VIrP₂ (space group Pna2₁) was studied in ML-DFT (r2SCAN), where its predicted electronic band gap equals 0.00 eV.

an Al₄Au₄Ba₃(013) slab (space group Immm) was studied in ML-DFT (r2SCAN), where its E_surf equals 0.70 J m⁻².

Be₄B deposited on diamond(111) was studied in ML-r²SCAN with HSE06 band edges (remark: this method failed a lab check), where its n-type barrier height equals 4.52 eV.

Within ML-r²SCAN with hybrid band edges, amorphous BeO on monolayer MoTe2 (remark: a learned potential made the glass; this method failed a lab check) is found to have a CBO (barrier for electrons) of 3.49 eV.

Within ML-DFT (r2SCAN), Co₂La₅Si (space group I4/mcm) is found to have an intraband plasma frequency of 2.06 eV.

Within ML-r²SCAN+rVV10 with HSE06 band edges, N(S) in TiSc₂K₂S₆ (space group C2/m) (under the most favorable growth conditions for the defect) (remark: further charges may be stable) is found to have a formation energy (E_F = E_g/2) of 1.48 eV.

the Ni(111)/CrB-structured TaB(111) interface was studied in ML-r²SCAN+rVV10 (remark: this method failed a lab check), where its W_sep equals 4.83 J m⁻².

Within ML-DFT (r2SCAN), a Ga₃Sr₂La(100) slab (space group Pmm2) is found to have an E_ad of O using r²SCAN of -2.59 eV.

Within ML-r²SCAN+rVV10 with HSE06 band edges, Pnma SrCO3(001) on I-42d CuBSe2(110) is found to have a valence band offset E_v(SrCO₃) − E_v(CuBSe₂) of -1.29 eV.

Within ML-r²SCAN+rVV10, C6H24Br6N3Sb (space group P-1) is found to have a m_e* of 2.15 m_e.

Within ML-DFT (r2SCAN), a Hf₂Zr₂SiSnO₁₂(100) slab (space group C2/c) is found to have an E_surf of 1.33 J m⁻².

Within ML-r²SCAN+rVV10, Si₀.₈₅Ca₀.₁Al₀.₀₅O₁.₂₉N₀.₃₉ glass (remark: a learned potential made the glass) is found to have a formation energy per atom of -2.52 eV per atom.